Machine-learning estimates, not calculations

surrogate r2SCAN+rVV10 run on CdF2(110)/Sr3P2O8(0001) stack finished: work of separation W_sep = 0.85 J/m^2
surrogate r2SCAN+rVV10 run on monoclinic MoO2(100)/KTbS2(10-14) stack (remark: this method failed a lab check: work of separation) finished: work of separation W_sep = 0.89 J/m^2
surrogate r2SCAN+rVV10 run on rhombohedral CuAlO2(01-12)/AlGaAs2(100) [zincblende (110)] stack finished: work of separation W_sep = 0.7 J/m^2
surrogate r2SCAN+rVV10 run on hexagonal GaN(10-10)/Be2C(111) stack finished: work of separation W_sep = 2.73 J/m^2